| Formula | Symmetry | Case | Functional | Remark | (+1/0) thermodynamic transition level above the valence band edge [eV] |
|---|---|---|---|---|---|
| Ba5SrO6 | C2/m | Tb on Sr's site | ML-hybrid DFT (HSE06) | further charges may be stable; 4f levels left out | 3.49 |